Estimates, from a fitted model

Columns: ML-estimated linear thermal expansion coefficient [ppm/°C]; ML-estimated polycrystalline Young's modulus [GPa]
Nb0.2678As0.0112Mo0.732Co1.989: 10 295
CeGe2As3: 12 99
Er2SrMgO5: 11 194
NbHg5O5Cl5: 20 39.3
Dy2Nb2SiO10: 6.7 177
Ge0.95Sn0.05Se2: 11 30.8
HfCdCl6: 24 22.9
SeS2Cl8: 35 11.7
KPr(WO4)2: 11 94
Ba0.999Ca0.001CO3: 22 57
LuFe0.4Mn0.6O3: 9 192
Ga4Sn3O12: 6.5 214
Rh0.6Pb2.4: 19 51
Al0.3954Er1.5816Fe0.028Si0.995O5: 5.7 195
Li3Al3Pd3CCl21: 26 16.7
BaNa0.94K0.06F2.8O0.1: 28 67
Tm3Ca8As7O14: 13 85
CaCd3Ti3.93Fe0.07O12: 10 222
LaMgSiO3F3: 10 133
CaLu2Te4: 12 52
PrNbO4: 9 131
DyIn2AsS7: 12 49.0
Gd0.03Sc0.97: 10 76
BaP2Pb4O11: 15 68